| formula | symmetry | case | theory | remark | result |
|---|---|---|---|---|---|
| a-(SiO₂)₀.₇₈₈(B₂O₃)₀.₁₈₈(P₂O₅)₀.₀₂₄ | - | - | ML-r2SCAN+rVV10 | a learned potential made the glass | mass per unit volume 2.10 g/cm^3 |
| ZnSiAsP | I2₁2₁2₁ | - | ML-DFT-r2SCAN | - | predicted VBM–CBM gap 1.38 eV |
| Hf₂Ga₃/GaN(0001̄) stack | - | - | ML-r2SCAN with HSE06 band edges | this method failed a lab check | Schottky barrier to the conduction band 1.07 eV |
| LaNi₃/AlSb(001) stack | - | - | ML-DFT-r2SCAN | - | interface energy -0.60 J/m² |
| a-(SiO₂)₀.₇₉₅(Sc₂O₃)₀.₁₂₇(Al₂O₃)₀.₀₄₂(Ta₂O₅)₀.₀₃₆ | - | - | ML-DFT-r2SCAN | a learned potential made the glass | form. energy -3.06 eV/atom |
| copper cobalt tin sulfide (Cu₂CoSnS₄) | P4̄2m | - | ML-DFT-r2SCAN | - | predicted VBM–CBM gap 0.33 eV |
| amorphous Ge0.7Sc0.3O1.85 on Si | - | - | ML-r2SCAN with hybrid band edges | a learned potential made the glass; this method failed a lab check | electron tunneling barrier 0.77 eV |
| germanium monosulfide (GeS) | Pnma | As_Ge defect | an ML model of the study of a defect (r2SCAN+rVV10, against HSE06's band edges) | further charges may be stable | E_form (mid-gap Fermi level, growth conditions favoring the defect) 1.09 eV |
| Sc₃Mo/a-ZrO₂ | - | - | ML-DFT-r2SCAN | a learned potential made the glass; this method failed a lab check | effective work function of the metal on the dielectric 3.58 eV |
| LiHf₁₆Te₆As₄₂W₇ | P1̄ | neutral Vac_W defect, in the tungsten-rich limit | ML-r2SCAN+U | - | defect formation energy 1.89 eV |
| a-(Bi₂O₃)₀.₃₇₉(ZrO₂)₀.₆₂₁ | - | - | ML-r2SCAN with HSE06's shift | a learned potential made the glass; this method failed a lab check | predicted Tauc optical gap 3.50 eV |
| amorphous Zr56La33Al11 oxide | - | - | ML-r2SCAN+rVV10 | a learned potential made the glass | Young's modulus (Y) 113 GPa |